crystal & method & remark & separation work [J/m²] \\
\hline
cubic ScNi$_{2}$(100) covered by cubic Rh(100) & ML-r2SCAN+rVV10 & this method failed a lab check & 5.00 \\
monoclinic Ni$_{5}$Ge$_{3}$(100) covered by cubic Al(111) & ML-r2SCAN+rVV10 & this method failed a lab check & 3.38 \\